Machine-learning estimates, not calculations

Calculations on Br migration by the interstitial mechanism in LiTaO3 in R3c (rhombohedral, charge -1) with surrogate r2SCAN yield a migration barrier of 1.19 eV.